The following values are all machine-learning estimates of the named functional's results, rather than calculations or measurements. Some random noise has been added.

Applied to the Au_i defect bound to the vacancy-dopant cluster Sb4V in silicon, ML-predicted HSE06 gives the interstitial binding energy (relative to the existing neutral cluster and a distant neutral interstitial, positive if bound) as about 2.56 eV.
Density functional theory with ML-predicted r2SCAN puts the interfacial work of separation for wurtzite-type GaN(10-10) covered first with B impurities at 1.3e15 cm⁻² and then with K(110) (remark: not checked against measurements) at 1.3 J/m².
With ML-predicted r2SCAN, the segregation energy per dopant atom for interstitial Ru in the interfacial region of Au/Si(001) (remark: an idealized interface) is -1.10 eV.
Density functional theory with ML-predicted HSE06 puts the pairwise binding energy for interstitial Ru and one Sb atom in place of a host W atom side by side in bulk 2H-WS2 (remark: all defects neutral) at about 1.2 eV.
For the Al(001)-on-LiF(001) (rock salt structure) interface carrying 7.0 atoms of C per square nanometre (remark: not checked against measurements), ML-predicted r2SCAN gives the work of separation (relaxed, with the impurity staying on whichever surface gives the lower energy) as about 0.4 J/m².
Entry for AgMg(110) on Mg-ended MgB2(0001) (aluminium diboride structure) with 10.0 H atoms per square nanometre where the two meet (remark: not checked against measurements): ML-predicted r2SCAN work of separation = 1.1 J/m².
Entry for a single Fe atom replacing Ge adjacent to Li on the Ge sublattice in SiGe, ordered as zinc blende (the real alloy is random) (remark: all defects neutral): ML-predicted HSE06 defect-pair binding energy = 0.9 eV.
The ML-predicted HSE06 data give the pair binding strength (energy by which the neutral pair lies below its separate neutral constituents) for a pair of adjacent defects in HfO2 (Pca21) comprising H occupying one O site and the Te-on-O substitution as 1.0 eV.
Q: What is the ML-predicted HSE06 defect-defect binding energy for one Sb atom in place of a host C atom and the C monovacancy in adjacent positions in the SiC (P63mc) lattice (remark: all defects neutral)? A: 2.4 eV.
The ML-predicted r2SCAN value of the best-site segregation energy (interface minus semiconductor interior) for one Ag atom in an interstitial position at the interface of VSi2 (CrSi2 type) on Ge(001) (remark: an idealized interface) is -2.3 eV.
Our ML-predicted HSE06 estimate of the neutral-pair binding energy (positive when the pair is more stable than its separate neutral parts) for Na at an interstitial site directly beside an extra Hf atom between lattice sites in Si (Fd-3m) is 0.65 eV.
Property: best-site segregation energy; system: CaGe2 (CaSi2 type) on Si(111) with the Mn_i defect at the interface (remark: an idealized interface); ML-predicted r2SCAN value: -0.52 eV.
Density functional theory with ML-predicted r2SCAN puts the segregation energy (dopant energy at the best interface site minus that inside the semiconductor) for a substitutional Sb atom at an interface site in the VSi2/Ge(111) stack (remark: an idealized interface) at about -1.15 eV.
Question: For the Fe_i defect bound to the vacancy-centred Sb3V cluster in germanium, what is the trap binding energy (last interstitial only, all species neutral, positive if trapped) in ML-predicted HSE06? Answer: 2.8 eV.
Note that the ML-predicted r2SCAN segregation energy (energy change on moving the dopant from inside the semiconductor to its most stable interface site) for Au on Si(111) with Zn at a site normally held by Si at the interface (remark: an idealized interface) is -1.14 eV.
The value we adopt for the ML-predicted r2SCAN segregation energy per atom (most stable interface position minus a position inside the semiconductor) of one Ga atom in place of a host Ge atom placed at the Ta (bcc)-on-Ge(111) interface (remark: an idealized interface) is about 0.26 eV.
